Estimated by a model fitted to DFT

| formula | space group | case | method | binding energy for E_F pinned at mid-gap [eV] |
|---|---|---|---|---|
| diamond cubic Si | Fd-3m | C on Si's site next to interstitial Mn | estimated HSE06 | 0.07 |